Rough figures, taken from calculations and perturbed at random

Calculations on the N_O–Al_La center in hexagonal lanthanum oxide with approximate HSE yield a transition level above valence band (+2/-1) of 1.93 eV.
Calculations on the V_Ca–La_Ca center in alpha-calcium fluoride with approximate HSE (remark: the host may rearrange around La_Ca–v_Ca(+2); a lower state of La_Ca–v_Ca(+2) may be missing; the host may rearrange around La_Ca–v_Ca(+1)) yield a transition level above valence band (+2/+1) of 0.49 eV.
Calculations on a vacancy of Zn next to interstitial H in InGaZnO4 (P2/m) (an ordered alloy) with approximate HSE (remark: the host may rearrange around v_Zn–H_i(+2); a lower state of v_Zn–H_i(+2) may be missing; the host may rearrange around v_Zn–H_i(+1)) yield a transition level above valence band (+2/+1) of 0.96 eV.
With approximate HSE, we obtain for the Ti_Hf–N_O center in monoclinic hafnium oxide (remark: the host may rearrange around N_O–Ti_Hf(+5)) a transition level above valence band (+5/+3) of 0.77 eV.
Calculations on the F_O–F_O center in cubic yttrium oxide with approximate HSE yield a transition level above valence band (0/-1) of 4.17 eV.
With approximate HSE, we obtain for the O_N–O_N center in β-silicon nitride (P63/m) (remark: the host may rearrange around O_N–O_N(-2)) a transition level above valence band (0/-2) of 4.36 eV.
Calculations on the Ti_Mg–N_O center in rock-salt magnesium oxide with approximate HSE yield a transition level above valence band (+1/0) of 4.36 eV.
With approximate HSE, we obtain for the Si_Zr–N_O center in monoclinic zirconia (P21/c) (remark: the host may rearrange around N_O–Si_Zr(+7); N_O–Si_Zr(+7) may not be converged; N_O–Si_Zr(+5) can rearrange into a lower defect; N_O–Si_Zr(+5) may not be converged) a transition level above valence band (+7/+5) of 0.01 eV.